Estimates from a network trained on simulations for possibly hypothetical materials (not first-principles results):

With ML-r2SCAN+rVV10 shifted to the HSE06 gap, we obtain for Rb6H4S (Cmcm) an onset of direct absorption at 10 per μm of 3.97 eV. With ML-r2SCAN shifted to the HSE06 gap, we obtain for Na9GdSi4S12 (C2) an onset of direct absorption at 10 per μm of 4.69 eV. Calculations on TlLiSbBr6 (P312) with ML-r2SCAN+rVV10 shifted to the HSE06 gap yield an onset of direct absorption at 10 per μm of 2.43 eV. With ML-r2SCAN shifted to the HSE06 gap, we obtain for tetragonal K10Zn4O9 (P4_2/nmc) an onset of direct absorption at 10 per μm of 4.12 eV. With ML-r2SCAN shifted to the HSE06 gap, we obtain for RbHAsO3 (I4/mmm) an onset of direct absorption at 10 per μm of 6.32 eV. With ML-r2SCAN+U shifted to the HSE06 gap, we obtain for monoclinic Li4Ni3V2Sb3O16 (Cm) an onset of direct absorption at 10 per μm of 3.84 eV. Calculations on monoclinic BiI2F (C2) with ML-r2SCAN shifted to the HSE06 gap + SOC yield an onset of direct absorption at 10 per μm of 2.47 eV. With ML-r2SCAN+U shifted to the HSE06 gap, we obtain for tetragonal Y2MnV2Si3O12 (I4_1/acd) an onset of direct absorption at 10 per μm of 4.14 eV. With ML-r2SCAN shifted to the HSE06 gap, we obtain for Na4LiZr2ZnH3N6 (P21) an onset of direct absorption at 10 per μm of 3.83 eV. Calculations on TlAlMnF6 (C2/c) with ML-r2SCAN+U shifted to the HSE06 gap yield an onset of direct absorption at 10 per μm of 7.03 eV. Calculations on cubic Sc3Cu3Sb4 (I-43d) with ML-r2SCAN shifted to the HSE06 gap yield an onset of direct absorption at 10 per μm of 1.14 eV. Calculations on monoclinic K3LiHf2Te6 (C2/m) with ML-r2SCAN+rVV10 shifted to the HSE06 gap yield an onset of direct absorption at 10 per μm of 2.19 eV. With ML-r2SCAN shifted to the HSE06 gap, we obtain for orthorhombic RbZnScF6 (Imma) an onset of direct absorption at 10 per μm of 8.63 eV. With ML-r2SCAN+rVV10 shifted to the HSE06 gap, we obtain for orthorhombic C2H6RhCl3Se (Pbcm) an onset of direct absorption at 10 per μm of 3.65 eV. Calculations on monoclinic YInW2N6 (C2/c) with ML-r2SCAN shifted to the HSE06 gap yield an onset of direct absorption at 10 per μm of 3.54 eV. Calculations on monoclinic Gd8Al8B6N4O25 (C2/m) with ML-r2SCAN+U shifted to the HSE06 gap yield an onset of direct absorption at 10 per μm of 2.56 eV.